Estimates for ideal, clean interfaces

Task: estimate the ML-estimated r²SCAN+rVV10 result for P63/mmc Nb4AlC3(0001) on P6422 TaSi2(10-10).
Answer: work of separation 4.1 J m-2

Task: estimate the ML-estimated r²SCAN+rVV10 result for orthorhombic SrCaSn (100) with a cubic KCl (100) overlayer.
Answer: work of separation 0.4 J m-2

Q: What does ML-estimated r²SCAN+rVV10 give for the Ta-terminated Ta2N (0001) (ε-Fe2N type)–Al3Sc (111) interface (remark: this method has passed no lab check, and failed one on pairs that react)?
A: The work of separation is 4.5 J m-2.

Q: What does ML-estimated r²SCAN+rVV10 give for tetragonal AgAlS2 (101) with a cubic LiBr (110) overlayer?
A: The work of separation is 0.4 J m-2.